Rough figures, taken from calculations and perturbed at random

zincblende AlAs, interstitial hydrogen (Hᵢ) diffusion, +1 charge state by approximate HSE → migration barrier in all three dimensions 0.67 eV
hexagonal La₂O₃, interstitial manganese (Mnᵢ) diffusion, +2 charge state, unpaired electrons: 5 by approximate r²SCAN (remark: The lowest form's or the saddle's largest moves, in the smaller cell and then in HSE06, add up to over 0.8 Å, so HSE06's value is less sure) → (0 0 1) in-plane migration barrier 0.85 eV
rutile O₂Sn, interstitial iron (Feᵢ) diffusion, +2 charge state, unpaired electrons: 4 by approximate HSE (remark: In r2SCAN, at the highest saddle, a mostly filled level lies 0.29 eV above the host's conduction edge, so with that method's gap the defect may not hold this charge there) → energy barrier for migration along [0 0 1] 0.3 eV
Ga2O3 (C2/m), B migration by the vacancy mechanism, β-phase, on Ga's site, paired with a vacancy of Ga, charge -3 by approximate r²SCAN → energy barrier for migration along [0 1 0] 2.53 eV
Y2O3 (Ia-3), C migration by the interstitial mechanism, bixbyite, charge +4 by approximate r²SCAN → migration barrier in all three dimensions 2.04 eV
zincblende BN, interstitial lanthanum (Laᵢ) diffusion, +3 charge state by approximate r²SCAN (remark: In r2SCAN a form with the displaced host atom further from the guest, or the host further rearranged, lies up to 1.0 eV below the lowest compact form) → migration barrier in all three dimensions 3.93 eV
rutile O₂Ti, interstitial ruthenium (Ruᵢ) diffusion, +4 charge state, unpaired electrons: 2 by approximate r²SCAN (remark: r2SCAN's barrier changed by -0.53 eV from the smaller supercell to the larger, so it may not be converged in the cell's size) → (0 0 1) in-plane migration barrier 1.51 eV
bcc Mo, Va(Mo)-mediated W(Mo) diffusion by approximate r²SCAN → migration barrier in all three dimensions 1.64 eV